Machine-learning estimates, not calculations

We ran ML-HSE06 hybrid DFT on germanium at the zinc position neighboring a beryllium interstitial defect in InGaZnO₄ in P2/m, monoclinic (long-range-ordered alloy) and found that its pair binding energy for Ge_Zn[+2] + Beᵢ[+2] + 2 e⁻ → (Ge_Zn-Beᵢ)[+2] (positive = bound) is -0.74 eV.